Surrogate-model predictions

[ML-estimated r²SCAN+rVV10] Cmc21 MoP2(021) on P63/mmc Mg(0001): interfacial work of separation = 1.9 J/m²
[ML-estimated r²SCAN+rVV10] Pnma Sr2Si(001) on C2/c GdNbO4(010): interfacial work of separation = 0.9 J/m²
[ML-estimated r²SCAN+rVV10] rock-salt PaAs(100)/rock-salt MgO(100) stack (remark: this method failed a lab check: work of separation): interfacial work of separation = 0.8 J/m²
[ML-estimated r²SCAN+rVV10] P63/m LaBr3(10-10) on R-3c InF3(01-12): interfacial work of separation = 0.5 J/m²
[ML-estimated r²SCAN+rVV10] R-3 CaPtF6(11-20) on Pnma LaAsTe(001): interfacial work of separation = 1.7 J/m²
[ML-estimated r²SCAN+rVV10] monoclinic TaS3(10-1)/cubic Cs2PbCl6(110) stack (remark: this method failed a lab check: work of separation): interfacial work of separation = 0.2 J/m²
[ML-estimated r²SCAN+rVV10] antifluorite Rh2P(111)/cubic Fe(100) stack: interfacial work of separation = 3.2 J/m²
[ML-estimated r²SCAN+rVV10] P63/mmc Nd(0001) on C2/m MgV2O6(001) (remark: this method failed a lab check: work of separation): interfacial work of separation = 2.1 J/m²
[ML-estimated r²SCAN+rVV10] orthorhombic FeSe2(010)/monoclinic HfZrO4(001) [ferroelectric hafnia (100)] stack: interfacial work of separation = 0.8 J/m²
[ML-estimated r²SCAN+rVV10] chalcopyrite CuAlTe2(110)/cubic BaSnO3(100) stack: interfacial work of separation = 1.4 J/m²
[ML-estimated r²SCAN+rVV10] rhombohedral RbTmO2(0001)/orthorhombic KAuO2(010) stack: interfacial work of separation = 0.7 J/m²
[ML-estimated r²SCAN+rVV10] tetragonal BaSrTi2O6(110) [perovskite (100)]/cubic PtP2(100) stack: interfacial work of separation = 1.5 J/m²
[ML-estimated r²SCAN+rVV10] AlB2-type ThNi2(10-10)/chalcopyrite CuInTe2(001) stack (remark: this method failed a lab check: work of separation): interfacial work of separation = 2.4 J/m²
[ML-estimated r²SCAN+rVV10] bcc V(110)/monoclinic BaBiO3(10-1) stack (remark: this method failed a lab check: work of separation): interfacial work of separation = 4.5 J/m²
[ML-estimated r²SCAN+rVV10] tetragonal TaAs(103)/orthorhombic TiSi(110) stack: interfacial work of separation = 2.3 J/m²
[ML-estimated r²SCAN+rVV10] cubic HoTl(100)/monoclinic Ga2O3(100) stack (remark: this method failed a lab check: work of separation): interfacial work of separation = 2.1 J/m²
[ML-estimated r²SCAN+rVV10] cubic PtAl(111)/rhombohedral Cs2O(0001) stack (remark: this method failed a lab check: work of separation): interfacial work of separation = 0.7 J/m²
[ML-estimated r²SCAN+rVV10] monoclinic As2Te3(001)/tetragonal CuGaS2(110) stack: interfacial work of separation = 0.3 J/m²
[ML-estimated r²SCAN+rVV10] cubic BaMoO3(100)/tetragonal ThOS(001) stack (remark: this method failed a lab check: work of separation): interfacial work of separation = 1.6 J/m²
[ML-estimated r²SCAN+rVV10] cubic CoSi2(111)/hexagonal NiSb(0001) stack: interfacial work of separation = 4.1 J/m²
[ML-estimated r²SCAN+rVV10] I41md NbAs(001) on I4/m Nb5Te4(110): interfacial work of separation = 2.4 J/m²
[ML-estimated r²SCAN+rVV10] orthorhombic CoB(110)/cubic CuI(100) stack (remark: this method failed a lab check: work of separation): interfacial work of separation = 1.3 J/m²
[ML-estimated r²SCAN+rVV10] oP10-CrB4(100)/fcc Pd(100) stack: interfacial work of separation = 4.8 J/m²
[ML-estimated r²SCAN+rVV10] AlB2-type YbSi2(10-11)/orthorhombic YGe3(001) stack: interfacial work of separation = 1.5 J/m²
[ML-estimated r²SCAN+rVV10] Fd-3m ScNi2(111) on P63/mmc Mo2GaC(0001): interfacial work of separation = 5 J/m²
[ML-estimated r²SCAN+rVV10] hexagonal MgB2(10-11)/rhombohedral PdCoO2(01-12) stack: interfacial work of separation = 2.5 J/m²
[ML-estimated r²SCAN+rVV10] Im-3m Ta(111) on R-3m Sr2NI(0001) (remark: this method failed a lab check: work of separation): interfacial work of separation = 0.6 J/m²
[ML-estimated r²SCAN+rVV10] cubic LaMg(100)/bcc Cs(100) stack: interfacial work of separation = 0.4 J/m²
[ML-estimated r²SCAN+rVV10] cubic TaN(100)/cubic CaSe(100) stack (remark: this method failed a lab check: work of separation): interfacial work of separation = 0.7 J/m²
[ML-estimated r²SCAN+rVV10] α-Ti3SiC2(0001)/orthorhombic SrCaSn(100) stack (remark: this method failed a lab check: work of separation): interfacial work of separation = 1.9 J/m²
[ML-estimated r²SCAN+rVV10] delafossite PtCoO2(01-12)/trigonal PtSe2(0001) stack: interfacial work of separation = 1.1 J/m²
[ML-estimated r²SCAN+rVV10] fcc Rh(110)/cubic LaRu2(111) stack: interfacial work of separation = 3.8 J/m²